These calculated values have been blurred a little, so none is exact.

Checked the approximate PBE0 binding energy (positive if they attract) (Si_Hf(-2) + W_Hf(-4) → Si_Hf–W_Hf(-6)) for Si substituting for Hf paired with W substituting for Hf in ordered Hf0.5Zr0.5O2 (Pc, an ordered alloy) (remark: some electrons of Si_Hf–W_Hf(-6) may be the host's own; Si_Hf–W_Hf(-6) may not be converged; the host may rearrange around Si_Hf–W_Hf(-6); some electrons of Si_Hf(-2) may be the host's own; some electrons of W_Hf(-4) may be the host's own) and got about -0.44 eV.
Approximate HSE06 predicts the binding energy (positive if they attract) (Cd_Ga(-1) + Cd_Ga(0) → Cd_Ga–Cd_Ga(-1)) for Cd substituting for Ga paired with Cd substituting for Ga in hexagonal GaN to be about 0.08 eV.
For the binding energy (positive if they attract) (Mg_Al(0) + N_O(+3) → Mg_Al–N_O(+3)) for Mg on Al's site next to N on O's site in α-Al2O3 (R-3c), the approximate HSE06 value is about 2.0 eV.
In the approximate r²SCAN description of Al on Zr's site next to C on O's site in monoclinic ZrO2 (P21/c), the binding energy (positive if they attract) (Al_Zr(-1) + C_O(-2) → Al_Zr–C_O(-3)) is about -0.1 eV.
The entry for F substituting for O paired with La substituting for Hf in ordered Hf0.5Zr0.5O2 (Pc, an ordered alloy) (remark: the host may rearrange around F_O–La_Hf(+2); the host may rearrange around La_Hf(+1)) records the approximate r²SCAN binding energy (positive if they attract) (F_O(+1) + La_Hf(+1) → F_O–La_Hf(+2)) as -0.07 eV.
[approximate HSE06] The binding energy (positive if they attract) (C_Si(0) + N_Si(-1) → C_Si–N_Si(-1)) for a substitutional C impurity paired with a substitutional N impurity in diamond cubic Si is 0.9 eV.
Evaluating the binding energy (positive if they attract) (Fermi level at the valence band's top) for a vacancy of Se next to interstitial H in 2H-WSe2 (P63/mmc) with approximate HSE06 gives about 1.2 eV.
According to approximate HSE06, the binding energy (positive if they attract) (Fermi level at the valence band's top) for O substituting for P paired with a P monovacancy in zinc-blende GaP (F-43m) (remark: the host may rearrange around O_P–v_P(+2); O_P–v_P can rearrange into a lower defect; v_P can rearrange into a lower defect) equals about -0.21 eV.
At the approximate r²SCAN level, the binding energy (positive if they attract) (Hf_Ga(+1) + Mg_Ga(0) → Hf_Ga–Mg_Ga(+1)) for Hf substituting for Ga paired with Mg substituting for Ga in beta-Ga2O3 is 0.8 eV.
System: F substituting for O paired with antisite Si on the Hf sublattice in HfSiO4 (I41/amd); functional: approximate HSE06; binding energy (positive if they attract) (F_O(+1) + Si_Hf(+1) → F_O–Si_Hf(+2)): 0.9 eV.
This section concerns Al on Si's site next to a vacancy of Si in diamond cubic Si (Fd-3m), whose binding energy (positive if they attract) (Fermi level at the valence band's top) in approximate HSE06 is 1.35 eV.
Approximate PBE0 binding energy (positive if they attract) (H_i(-1) + H_i(+1) → H_i–H_i(0)) for H at an interstitial site paired with H at an interstitial site in monoclinic HfO2 (P21/c): 0.72 eV.
Question: For Si on Hf's site next to Ti on Hf's site in HfSiO4 (I41/amd), what is the binding energy (positive if they attract) (Si_Hf(-2) + Ti_Hf(-1) → Si_Hf–Ti_Hf(-3)) in approximate r²SCAN? Answer: about 0.03 eV.
Property: binding energy (positive if they attract) (F_O(+1) + N_O(+4) → F_O–N_O(+5)); system: F substituting for O paired with N substituting for O in cubic Y2O3 (Ia-3) (remark: F_O–N_O(+5) may not be converged); approximate PBE0 value: about -0.69 eV.
